Q: What does ML-r2SCAN+rVV10 shifted to the HSE06 gap give for Ba2GeS4 [P21/m, No. 11]?
A: The static refractive index n(0) is 2.19.

Task: estimate the ML-r²SCAN result for Al6MgRh5 [Immm, No. 71].
Answer: elastic tensor component C12 130 GPa